Q: What does ML-r2SCAN give for glassy Al–Si–Ti–O (30.3 at.% Al, 6.5 at.% Si, 1.5 at.% Ti and 61.6 at.% O) (remark: a learned potential made the glass)?
A: The ΔEf is -3.08 eV atom⁻¹.

Task: estimate the ML-r2SCAN result for glassy Si–Mg–Sc–O–N (33 at.% Si, 3.5 at.% Mg, 2.3 at.% Sc, 37.3 at.% O and 23.8 at.% N) (remark: a learned potential made the glass).
Answer: ΔEf -2.14 eV atom⁻¹

Q: What does ML-r2SCAN give for glassy Al–Ta–La–Si–O (20.3 at.% Al, 8 at.% Ta, 5.4 at.% La, 2.5 at.% Si and 63.7 at.% O) (remark: a learned potential made the glass)?
A: The ΔEf is -3.19 eV atom⁻¹.

Q: What does ML-r2SCAN+D3 give for glassy GeAsTeS (atomic ratio Ge:As:Te:S = 11:25:12:52) (remark: a learned potential made the glass)?
A: The ΔEf is -0.10 eV atom⁻¹.

Task: estimate the ML-r2SCAN result for amorphous Sb93Al7 oxynitride with 29% N (remark: a learned potential made the glass).
Answer: ΔEf -1.30 eV atom⁻¹

Task: estimate the ML-r2SCAN result for glassy Si–Ta–O–N (32.2 at.% Si, 2.8 at.% Ta, 52 at.% O and 13 at.% N) (remark: a learned potential made the glass).
Answer: ΔEf -2.45 eV atom⁻¹

Q: What does ML-r2SCAN give for glassy Al–Si–Sr–O (26.9 at.% Al, 7.5 at.% Si, 5.1 at.% Sr and 60.5 at.% O) (remark: a learned potential made the glass)?
A: The ΔEf is -3.14 eV atom⁻¹.

Q: What does ML-r2SCAN+D3 give for glassy AlGeAsSe (atomic ratio Al:Ge:As:Se = 9:5:38:48) (remark: a learned potential made the glass)?
A: The ΔEf is -0.18 eV atom⁻¹.

Task: estimate the ML-r2SCAN result for glassy Si–Al–Ta–La–O (10.6 at.% Si, 10.3 at.% Al, 9.2 at.% Ta, 4.1 at.% La and 65.8 at.% O) (remark: a learned potential made the glass).
Answer: ΔEf -3.09 eV atom⁻¹

Q: What does ML-r2SCAN give for glassy Si–Al–La–O (19.8 at.% Si, 10.8 at.% Al, 5.4 at.% La and 64 at.% O) (remark: a learned potential made the glass)?
A: The ΔEf is -3.11 eV atom⁻¹.

Q: What does ML-r2SCAN+D3 give for amorphous Ge20Se55S25 (remark: a learned potential made the glass)?
A: The ΔEf is -0.10 eV atom⁻¹.

Task: estimate the ML-r2SCAN+D3 result for amorphous Se24Te76 (remark: a learned potential made the glass).
Answer: ΔEf 0.10 eV atom⁻¹

Q: What does ML-r2SCAN+D3 give for glassy AsS (atomic ratio As:S = 23:77) (remark: a learned potential made the glass)?
A: The ΔEf is 0.01 eV atom⁻¹.

Task: estimate the ML-r2SCAN result for amorphous Sc58Si34Al8 oxide (remark: a learned potential made the glass).
Answer: ΔEf -3.35 eV atom⁻¹

Task: estimate the ML-r2SCAN result for glassy Si–Sr–O (32.4 at.% Si, 1.4 at.% Sr and 66.2 at.% O) (remark: a learned potential made the glass).
Answer: ΔEf -2.94 eV atom⁻¹

Q: What does ML-r2SCAN+D3 give for glassy GaAsTeSe (atomic ratio Ga:As:Te:Se = 4:52:13:31) (remark: a learned potential made the glass)?
A: The ΔEf is 0.01 eV atom⁻¹.